Machine-learning estimates, not calculations

R-3c NdAlO3(10-14)/P2/c Lu2WO6(001) stack by surrogate r2SCAN+rVV10 → work of separation 2.6 J/m²